AlP0.8125Sb0.1875/Al0.4375Ga0.5625As heterostructure grown on GaAs(001); ML-HSE06 + SOC (remark: this method failed a lab check); valence band lineup (AlP0.8125Sb0.1875 measured from Al0.4375Ga0.5625As) -0.20 eV
V(110)/Sc2Si2O7(110) interface; ML-r2SCAN+rVV10 with HSE06 band edges; n-type Schottky barrier 1.52 eV
ZnSb [Pbca], Sn on Sb's site, in the growth that favours it most; ML-r2SCAN with HSE06 band edges (remark: further charges may be stable); defect formation energy at mid-gap 0.30 eV
film of rhombohedral ScBO3(10-14) on triclinic HfZrO4(001) [baddeleyite (001)]; ML-r2SCAN+rVV10 (remark: this method failed a lab check); work of separation W_sep 1.70 J/m^2
δ-NbN(100)/ilmenite-type CaSnO3(0001); ML-r2SCAN+rVV10 with HSE06 band edges (remark: this method failed a lab check); n-type Schottky barrier 0.14 eV
CuP2 [P21/c], antisite P on the Cu sublattice (PCu), in the growth that favours it most; ML-r2SCAN with HSE06 band edges (remark: further charges may be stable); defect formation energy at mid-gap 2.02 eV
a-Si0.64Al0.29P0.05Mg0.02O1.86; ML-r²SCAN (remark: a learned potential made the glass); total dielectric constant (electronic + ionic) 4.65
amorphous Ga46Ge20In19Sn15 oxide; ML-r2SCAN+rVV10 (remark: a learned potential made the glass); mass density 5.65 g/cm3
PbMg2O4 [P21/m], at 300 K; ML-r²SCAN; κ_lat without phonon-isotope scattering 7.9 W m-1 K-1
MnCo3Ga8 [P4/mmm]; ML-r²SCAN; bulk modulus B_0 114 GPa
BaNi3P7 [Pm]; ML-r2SCAN+rVV10, from the Fermi surface; mean plasma energy ħω_p 2.31 eV
a-Si0.81Sc0.15Ti0.04O1.925; ML-HSE (remark: a learned potential made the glass); predicted bandgap energy with band tails included 5.26 eV